formula & space group & system & theory & result \\
\hline
NbNi4 & I4/m & (310) surface & an ML model of the study of adsorption in HSE06+D4 (starting from r2SCAN's structures) & ΔE$_{ads}$ of N (HSE06-D4) -1.20 eV \\
YMgSn$_7$Rh$_6$(2$\bar{1}$$\bar{1}$1) & P3, no. 143 & - & ML-DFT (r2SCAN) & F adsorption energy (r2SCAN) -1.58 eV \\
BaTcO$_3$(10$\bar{1}$2) & P6$_3$/mmc, no. 194 & - & ML-RPBE & E$_{ads}$(H) from RPBE -0.70 eV \\
Li$_2$ZnPtC$_2$O$_8$(010) & P2$_1$2$_1$2$_1$, no. 19 & - & an ML model of the study of adsorption in HSE06+D4 (starting from r2SCAN's structures) & ΔE$_{ads}$(OH) at the HSE06-D4 level 1.26 eV \\
Ta4W2Mo3 & I4/mmm & (103) surface & an ML model of the study of adsorption in HSE06 (starting from r2SCAN's structures) & O adsorption energy (HSE06) -2.40 eV \\
Ti$_3$AlGeSi$_4$(010) & Cmcm, no. 63 & - & ML-RPBE & E$_{ads}$(H) from RPBE 0.05 eV \\
RbGeICl$_2$(130) & Cm, no. 8 & - & ML-RPBE & E$_{ads}$(C) from RPBE 4.80 eV \\
MgMn4GaC2 & P-6m2 & (10-13) surface & ML-RPBE & E$_{ads}$(O) from RPBE -0.95 eV \\
BaAl$_2$B$_8$(511) & C2/m, no. 12 & - & an ML model of the study of adsorption in HSE06 (starting from r2SCAN's structures) & N adsorption energy (HSE06) -1.10 eV \\
Sc$_3$TiS$_4$(201) & Cmmm, no. 65 & - & ML-RPBE & *CO adsorption energy ΔE from RPBE -0.66 eV \\
VNi$_4$Al$_5$(104) & P4/mmm, no. 123 & - & ML-DFT (r2SCAN) & N adsorption energy (r2SCAN) -1.56 eV \\
Cu$_3$Bi(110) & Cmcm, no. 63 & - & ML-DFT (r2SCAN) & F adsorption energy (r2SCAN) -0.38 eV \\